About these data: all values are estimated by a machine-learned model of the named method and are neither calculated nor measured. Some random noise has been added.

At the surrogate HSE06 level, the binding energy (cost of moving the two defects far apart, all species neutral) for anatase TiO2 with a single Sr atom replacing Ti sitting right next to a single Mn interstitial is about 4.36 eV.
The defect-pair binding energy obtained with surrogate HSE06 for a complex of Sc at an interstitial site and a single Ba atom replacing Sr at nearest-neighbour separation in SrTiO3 (remark: all defects neutral) is 0.9 eV.
The interfacial work of separation obtained with surrogate r2SCAN+rVV10 for the CuPd(110)/delafossite-type PtCoO2(11-20) interface with 8.7e14 N atoms per square centimetre (remark: this method has passed no lab check, and failed one on pairs that react) is about 1.23 J/m².
Next is the Na(110)/CrB-type TaB(111) junction incorporating H at 11.5 atoms per nm² (remark: this method has passed no lab check, and failed one on pairs that react), where surrogate r2SCAN+rVV10 puts the relaxed work of separation (cost per unit area of detaching the film, with the impurity on the more favourable face) at 1.3 J/m2.
Surrogate r2SCAN impurity-modified work of separation for Zn(0001)/CrB-type NbB(111) with an amount of N equivalent to 1/2 ML between film and substrate (remark: not checked against measurements): 0.7 J/m².
Checked the surrogate HSE06 complex binding energy (sum of the two neutral formation energies minus that of the neutral pair) for the F adatom and the V_S defect side by side in monolayer WS2 and got about 3.8 eV.
In the surrogate r2SCAN+rVV10 description of a film of Sn(100) on Li2O(111) (antifluorite structure) with H at 0.92 monolayer coverage at the interface (remark: this method failed a lab check: a work of adhesion's change between two substrates), the relaxed work of separation (cost per unit area of detaching the film, with the impurity on the more favourable face) is 0.3 J/m2.
